Learned estimates of DFT results for materials that may not exist (not calculations):

Ba2InFeO5 in Pnma by ML-r²SCAN+rVV10 (remark: without LO-TO splitting) → highest Γ-point phonon frequency 708 cm⁻¹
Ba₂TaN₃ in C2/c by ML-DFT (r2SCAN) (remark: without LO-TO splitting) → highest Γ-point phonon frequency 914 cm⁻¹
Ho(CH3OB)2(HCO2)3 in C2 by ML-DFT (r2SCAN) (remark: without LO-TO splitting) → highest Γ-point phonon frequency 3494 cm⁻¹
Sn(PCN)₂ in P1̄ by ML-r²SCAN+rVV10 (remark: without LO-TO splitting) → highest Γ-point phonon frequency 2074 cm⁻¹
Zn₂HgO₃ in Cmc2₁ by ML-r²SCAN+rVV10 (remark: without LO-TO splitting) → highest Γ-point phonon frequency 554 cm⁻¹
PrNiAs2 in P21/m by ML-r²SCAN+rVV10 (remark: without LO-TO splitting) → highest Γ-point phonon frequency 257 cm⁻¹
NiTi₆O₁₃ in R3̄ by ML-r²SCAN+U (remark: without LO-TO splitting) → highest Γ-point phonon frequency 793 cm⁻¹
NaSrAs in Pnma by ML-DFT (r2SCAN) (remark: without LO-TO splitting) → highest Γ-point phonon frequency 193 cm⁻¹
Mg2MnZrSe5 in Cmc21 by ML-r²SCAN+rVV10 (remark: without LO-TO splitting) → highest Γ-point phonon frequency 314 cm⁻¹
Al72PO72N23 in P3m1 by ML-DFT (r2SCAN) (remark: without LO-TO splitting) → highest Γ-point phonon frequency 959 cm⁻¹
AuZn₇ in Fm3̄m by ML-DFT (r2SCAN) (remark: without LO-TO splitting) → highest Γ-point phonon frequency 183 cm⁻¹
BeCr2S4 in Fd-3m by ML-r²SCAN+rVV10 (remark: without LO-TO splitting) → highest Γ-point phonon frequency 501 cm⁻¹
Be₉Al₇In₃Pb₃O₂₇ in P6₃mc by ML-DFT (r2SCAN) (remark: without LO-TO splitting) → highest Γ-point phonon frequency 995 cm⁻¹
K₄Os₂OCl₁₀ in Fmm2 by ML-r²SCAN+rVV10 (remark: without LO-TO splitting) → highest Γ-point phonon frequency 836 cm⁻¹
orthorhombic Li₃AlF₆ by ML-r²SCAN+U (remark: without LO-TO splitting) → highest Γ-point phonon frequency 689 cm⁻¹
Zn(NH₃)CO₃ in Pna2₁ by ML-hybrid DFT (HSE06) (remark: without LO-TO splitting) → highest Γ-point phonon frequency 3511 cm⁻¹